Estimates, from a fitted model

# ML-estimated room-temperature thermal conductivity [W/mK]; ML-estimated polycrystalline Young's modulus [GPa]; ML-estimated formation enthalpy [eV atom⁻¹]; ML-estimated volume per atom [Å³]
K2S3Zr: 1.7, 37.7, -1.72, 27.5
CdCs2S8Sb4: 0.62, 29.5, -0.63, 28.6
Ge0.95Tl0.05: 9, 88, 0.04, 22.8
Cl11Cs3MoSn2: 0.47, 17.6, -1.56, 31.3
Nd2Ge4Pd4Kr: 16, 111, -0.81, 18.77
In2O9Sn3: 7.7, 217, -1.92, 11.86
FeSbTi: 12, 147, -0.45, 17.56
Mn0.97Fe0.01Co0.01Mg0.005CO3: 4.6, 116, -1.83, 10.28
cubic Cd0.14Mn0.86Te (F-43m): 1.9, 37.6, -0.52, 29.4
Ge1.8Ga0.2Pt3: 6.7, 114, -0.45, 15.63
O9Si3TiTl2: 1.7, 119, -2.69, 13.97
As2Au2La: 10, 85, -0.69, 21.2
K0.8Cs0.2Cl: 2.4, 22.3, -2.27, 33.1
hexagonal PSe2 (P-62m): 2.9, 23.6, -0.16, 26.7
BiCaK: 1.8, 32.3, -0.81, 38.3
FeSbY: 3.9, 109, -0.70, 21.4
F5FeTl3: 0.9, 34.1, -2.00, 18.51
K3InAs2: 1.3, 26.7, -0.56, 33.2
CdLi4Sb4Sr3: 1.6, 64, -0.88, 26.2
TbClTe (P4/nmm): 1.3, 70, -2.03, 26.7
KGd(TeO4)2: 2.8, 88, -1.92, 14.45
Sr0.8Hg0.2Se: 1.1, 61, -1.85, 29.1
CsLuTe2O8: 2.5, 92, -1.92, 15.47
Ru4H2O7: 7.3, 194, -1.02, 9.20
CCuFe: 13, 172, 0.26, 10.33
CaMgS2: 6.5, 108, -2.10, 20.4
FNa2O6ScSi2: 2.4, 111, -3.21, 12.38
BaBiGdS4: 0.68, 67, -1.66, 26.0
Mg2Ge0.72Si0.28: 3.9, 106, -0.33, 21.6
CsScTe2O8: 2.6, 88, -1.91, 16.09
Bi4.2P1.8GeSe10: 0.60, 45.8, -0.27, 26.4
Sr0.3Ca0.7HfO3: 2.9, 233, -3.71, 13.05